Crystal	Symmetry	System	Theory	Remark	Result
Mn$_{2}$RuPt$_{9}$	P4/mmm	-	ML-r²SCAN	-	incompressibility 238 GPa
InAuBr$_{2}$Cl$_{2}$	P222	-	ML-r²SCAN	-	electronic dielectric permittivity ε$_{el}$ (r2SCAN meta-GGA) 3.25
GeS$_{2}$	P4$_{2}$/nmc	Br$_{\mathrm{S}}$	ML-HSE06	further charges may be stable	(+/0) level relative to the valence band maximum 1.44 eV
CaCu(CO$_{3}$)$_{2}$	P$\bar{1}$	(10$\bar{1}$) surface plane	ML-r²SCAN	-	surface energy σ 0.46 J/m²